We used a machine-learned model to estimate what the named method would give for every value below; these are not calculations or measurements. Some random noise has been added.

The table lists the ML-estimated HSE06 defect binding energy (pair and separate parts all uncharged, positive means bound) for a complex of Na at an interstitial site and In occupying one Ge site at nearest-neighbour separation in SiGe, ordered as zinc blende (the real alloy is random) as 1.6 eV.
Our ML-estimated HSE06 estimate of the pairwise binding energy for the Li_Ge substitutional defect in the first coordination shell of Al on the Ge sublattice in SiGe (F-43m) (remark: all defects neutral) is 0.8 eV.
If ML-estimated HSE06 is used for the 1NN complex of an extra Au atom between lattice sites with one Ag atom in place of a host Ca atom in CaF2 (Fm-3m), the resulting neutral complex binding energy is about 2.7 eV.
In this work, the neutral-pair binding energy (positive when the pair is more stable than its separate neutral parts) for wurtzite GaN with vanadium substituting for Ga sitting right next to H substituting for N at the ML-estimated HSE06 level is 1.7 eV.
Result for the Nb_i defect and Sb at a site normally held by Ge in adjacent positions in the Ge lattice (remark: all defects neutral), ML-estimated HSE06 level, defect-pair binding energy: 0.13 eV.
For Ir(111) on ilmenite-type ZnTiO3(0001) with 0.54 ML of H where the two meet (remark: this method failed a lab check: a work of adhesion's change between two substrates), the ML-estimated r2SCAN+rVV10 work of separation (relaxed, with the impurity staying on whichever surface gives the lower energy) is 0.9 J/m2.
For the binding energy (neutral pair relative to its separate neutral parts, positive if bound) for a pair of adjacent defects in LaAlO3 (R-3c) comprising a single As atom replacing O and Ag substituting for Al, the ML-estimated HSE06 value is 1.1 eV.
As for the nearest-neighbour pair of the Al-on-Si substitution and substitutional Cu in Si, the neutral binding energy (referenced to the two isolated neutral defects, positive if pairing is favoured) with ML-estimated HSE06 comes out at 0.59 eV.
Going by ML-estimated r2SCAN+rVV10, the relaxed separation work for Ni(111) bonded to ZrSiO4(101) (zircon structure) with 1.0e15 atoms/cm² of O in between (remark: this method failed a lab check: a work of adhesion's change between two substrates) should be 0.82 J/m².
According to ML-estimated r2SCAN, the interfacial segregation energy for a single Pt interstitial sitting between the ZrSi film and the Ge(001) surface (remark: an idealized interface) equals -2.03 eV.
System: the Cr-on-Si substitution and an interstitial Zr atom on neighbouring sites in silicon; functional: ML-estimated HSE06; pairing energy (isolated neutral defects minus neutral pair, positive if bound): 2.42 eV.
Turning to the B4V complex in Si with the Sc_i defect attached, the ML-estimated HSE06 incremental binding energy (separate cluster and interstitial minus the combined complex, all neutral) amounts to about 4.0 eV.
Using ML-estimated r2SCAN, we find that the bulk-to-interface transfer energy (dopant energy at the best interface site minus that in the semiconductor) for the Al-on-Ge substitution at the boundary between Ge(001) and a film of C49-TiSi2 (remark: an idealized interface) is -0.58 eV.
